These calculated values have been blurred a little, so none is exact

approximate r2SCAN predicts that the +4 state of Si atom at an interstitial site in tetragonal SrTiO3 has an energy barrier for diffusion (excluding formation) (in all three dimensions) of 1.56 eV.
approximate HSE06 gives a complex of fluorine at an oxygen site and substitutional titanium on the aluminum sublattice in α-Al2O3 (R-3c) a charge-neutral pair binding energy of 2.49 eV.